Estimated by a model fitted to DFT

Formula	Space group	System	Functional	Migration barrier [eV]
SiC	P63mc	Cd migration by the interstitial mechanism, 4H, charge +2	ML-predicted r2SCAN	1.42
fluorite-type CaF$_2$	-	Zr$_\text{i}$ migration, 4+ charge state	surrogate r2SCAN	2.92